PrGeSi (Imma) by ML-r2SCAN meta-GGA => plasma energy 5.13 eV
Ba<sub>2</sub>Sc<sub>2</sub>O<sub>5</sub> (Ima2), (101) facet by ML-r2SCAN meta-GGA => ionization energy 4.06 eV
Sr<sub>6</sub>Ag<sub>2</sub>H<sub>9</sub>Br<sub>5</sub> (P-3m1) by ML-r2SCAN meta-GGA => ΔE<sub>f</sub> -1.14 eV per atom
ZnCo2Sb4As (P63/mmc), (21-30) surface by ML-r2SCAN meta-GGA => E<sub>vac</sub> − E<sub>F</sub> 4.58 eV
HfPd<sub>3</sub> (I4/mmm), Hf/Pd site exchange, charge: 0 by ML-r2SCAN meta-GGA => site-exchange energy for two neighboring atoms 2.49 eV
V<sub>2</sub>S<sub>5</sub> (Ama2), (111) facet by ML-r2SCAN meta-GGA => E<sub>surf</sub> 0.09 J/m^2
CdBeSe<sub>2</sub> (Cc), (201) facet, from the bulk band edges by ML-HSE06 hybrid DFT => ionization energy 6.30 eV
Cs<sub>3</sub>YOs<sub>2</sub>O<sub>9</sub> (Immm) by ML-r2SCAN meta-GGA => predicted band gap 0.00 eV
Rh<sub>3</sub>Sn<sub>2</sub> (P-3m1), (10-12) facet by an ML model of the study of adsorption in HSE06 (starting from r2SCAN+rVV10's structures) => E<sub>ad</sub> of H using HSE06 -0.65 eV
LaPdGa<sub>2</sub>Al (Imm2) by ML-r2SCAN meta-GGA => predicted band gap 0.00 eV
a-B<sub>0.7</sub>Mg<sub>0.3</sub>O<sub>x</sub>N<sub>y</sub> (N/(N+O) = 0.06) by ML-r2SCAN+rVV10 (remark: a learned potential made the glass) => E-modulus 66 GPa
ZnMn2WN4 (Pmn21), Mn and W on each other's sites, charge: 0 by ML-r2SCAN meta-GGA => site-exchange energy for two neighboring atoms 3.25 eV
KScBi<sub>4</sub>Te<sub>6</sub>Se<sub>4</sub> (P-1), (210) facet by ML-r2SCAN meta-GGA => ionization energy 4.97 eV
HgV<sub>2</sub>O<sub>6</sub> (P-1) by ML-HSE06 hybrid DFT => predicted band gap 3.39 eV
BaSr<sub>2</sub>Te<sub>3</sub> (Immm) by ML-r2SCAN+rVV10 => conduction-band effective mass 0.37 m₀
GaV<sub>4</sub>S<sub>8</sub> (F-43m), neutral Ga vacancy, under gallium-rich conditions by ML-r2SCAN meta-GGA => formation enthalpy 2.83 eV